Q: What does ML-r2SCAN meta-GGA give for PdRu5Ge8 in F-43m?
A: The Poisson's coefficient ν is 0.38.

Task: estimate the ML-r2SCAN meta-GGA result for BaSrTi2N4 in P4mm.
Answer: Poisson's coefficient ν 0.31

Q: What does ML-r²SCAN+rVV10 give for BrTe in Fm-3m?
A: The Poisson's coefficient ν is 0.38.

Task: estimate the ML-r²SCAN+U result for Rb3MnF7 in P4/mbm.
Answer: Poisson's coefficient ν 0.30